# ML estimates (not first-principles results)

ML-DD-r2SCANH with spin-orbit coupling gives Ag$_{3}$Ge$_{5}$P$_{6}$ [No. 217] an estimated band gap of 0.98 eV.

ML-hybrid DFT (HSE06) gives AgLa$_{2}$N [No. 189] an estimated band gap of 0.00 eV.

ML-hybrid DFT (HSE06) gives Mn$_{6}$TiV [No. 123] an estimated band gap of 0.00 eV.

ML-hybrid DFT (HSE06) predicts that ScTe$_{3}$Y [No. 147] has an estimated band gap of 1.19 eV.

ML-hybrid DFT (HSE06) predicts that O$_{3}$S [No. 33] has an estimated band gap of 7.33 eV.

ML-hybrid DFT (HSE06) predicts that GeK$_{3}$S$_{5}$Sc [No. 2] has an estimated band gap of 3.27 eV.

ML-hybrid DFT (HSE06) predicts that NNiOZn [No. 216] has an estimated band gap of 0.00 eV.

ML-hybrid DFT (HSE06) predicts that F$_{44}$MnRb$_{14}$U$_{7}$ [No. 18] has an estimated band gap of 1.99 eV.

ML-HSEsol gives B$_{2}$BaCd$_{3}$O$_{8}$Sr$_{2}$ [No. 160] an estimated band gap of 2.17 eV.

ML-hybrid DFT (HSE06) gives F$_{6}$NO$_{2}$Pd [No. 12] an estimated band gap of 1.67 eV.

ML-GW (G₀W₀@r2SCAN) gives AgO$_{2}$Sm [No. 109] (remark: 4f levels left out) an estimated band gap of 2.91 eV.

ML-hybrid DFT (HSE06) predicts that Ca4MgTiNb2O12 [I41/amd] has an estimated band gap of 3.78 eV.

ML-DD-r2SCANH with spin-orbit coupling predicts that Al$_{4}$Ca$_{6}$O$_{15}$Y$_{2}$ [No. 13] has an estimated band gap of 7.36 eV.

ML-hybrid DFT (HSE06) predicts that Zr13Ti3PbN15 [P63/mmc] has an estimated band gap of 0.00 eV.

ML-hybrid DFT (HSE06) gives O$_{12}$OsTe$_{3}$Tl$_{2}$ [No. 166] an estimated band gap of 1.77 eV.

ML-GW (G₀W₀@r2SCAN) predicts that PuTe2 [P-3m1] has an estimated band gap of 0.38 eV.